Machine-learning estimates, not calculations

At the surrogate HSE06 level, substitutional F on the O site directly beside the V_Mg defect in rock-salt MgO shows a binding energy for E_F pinned at the valence band's top of 0.25 eV.

At the ML-estimated HSE06 level, a complex of an interstitial Be atom and H at an interstitial site at nearest-neighbour separation in wurtzite GaN shows a fixed-charge binding energy (q = +1) of 2.06 eV.

According to ML-HSE06, substitutional B on the C sublattice paired with Sb in place of one Si atom in 3C-SiC has a binding energy in the neutral charge state of 2.62 eV.

According to ML-estimated HSE06, a complex of substitutional In on the Hf sublattice and a missing Hf atom in polar orthorhombic HfO2 [Pca21] has a binding energy (positive if they attract) (In_Hf(-1) + v_Hf(0) → In_Hf–v_Hf(-1)) of 0.35 eV.

According to estimated HSE06, the first-neighbour pair formed by the Li interstitial and Li at an interstitial site in alpha-quartz SiO2 [P3221] has a binding energy at E_F = the conduction band's bottom of 0.38 eV.

At the estimated HSE06 level, a nearest-neighbor pair of substitutional Sn on the Ga sublattice and C replacing a Ga atom in β-Ga2O3 [C2/m] shows a binding energy (positive if they attract) (C_Ga(+1) + Sn_Ga(+1) → C_Ga–Sn_Ga(+2)) of -0.12 eV.

According to ML-estimated HSE06, Al on Zr's site next to a vacancy of Zr in HfZrO4 [Pc] (an ordered alloy) has a binding energy (positive if they attract) (Al_Zr(0) + v_Zr(0) → Al_Zr–v_Zr(0)) of 1.13 eV.

According to ML-HSE06, Ga on N's site next to Si on N's site in beta-Si3N4 [P63/m] has an energy lowering upon pairing, Ga_N(-1) + Si_N(-1) → Ga_N–Si_N(-2) of 0.62 eV.

At the estimated HSE06 level, N on O's site next to P on O's site in α-Al2O3 shows an energy gain upon N_O(-1) + P_O(-1) → N_O–P_O(-2) of -0.27 eV.

At the ML-HSE06 level, Cu at a site normally held by In as a nearest neighbour of the Cl_i defect in zinc-blende InP [F-43m] shows a neutral-state association energy of 1.72 eV.

According to ML-HSE06, a complex of interstitial vanadium and interstitial Cu in diamond cubic Si [Fd-3m, No. 227] has a binding energy (positive if they attract) (between neutral defects) of 0.93 eV.

At the ML-HSE06 level, the 1NN complex of the O_i defect with a single Ni interstitial in bulk 2H-WS2 shows a binding energy for E_F pinned at the conduction band's bottom of 0.39 eV.